# Approximate values from a learned model (not simulated directly)

[ML-r2SCAN+rVV10] Se10H11NbO2 in P2_1, no. 4: G = 5.4 GPa
[ML-G0W0 with spin-orbit coupling] Dy6Sb7WO26 in P2_1/c, no. 14 (remark: 4f levels left out): estimated band gap = 1.78 eV
[ML-r2SCAN+U] SrMn(PO4)2 in F-43m, no. 216: hole effective mass m_p* = 3.7 m_0
[ML-r2SCAN+rVV10 with HSE06 band edges] Pt(110)/monolayer h-BN contact (remark: this method failed a lab check): Schottky barrier height for electrons = 2.89 eV
[ML-r2SCAN] Mn impurity in Pd at T = 850 K: free energy of grain boundary segregation = -0.01 eV
[ML-r2SCAN+rVV10] glassy GaBOxNy (Ga:B = 54:46, O:N = 48:52) (remark: a learned potential made the glass): mass density ρ_m = 3.89 g/cm3
[ML-HSE06+SOC] junction between InAlAs (56.25% In) and Al0.25Ga0.75As0.8125P0.1875, (110) orientation, at the in-plane lattice constant of InP (remark: this method failed a lab check): barrier height for electrons going from In0.5625Al0.4375As to Al0.25Ga0.75As0.8125P0.1875 = -0.15 eV
[ML-r2SCAN+rVV10] Fm-3m HfN(100) on Fm-3m GeTe(100) (remark: this method failed a lab check): W_sep = 1.45 J/m²
[ML-HSE06] Li10Pb3O2F20 in R-3m, no. 166: estimated band gap = 3.18 eV
[ML-r2SCAN] MgNi on amorphous ZrO2 (remark: a learned potential made the glass; this method failed a lab check): metal gate effective work function = 3.58 eV
[ML-r2SCAN+rVV10] amorphous B61W22Ti17 oxide (remark: a learned potential made the glass): modulus of elasticity in tension = 40.0 GPa
[ML-r2SCAN+U] C6H10BaNiO11 in Cc, no. 9: m_e* = 19.1 m_0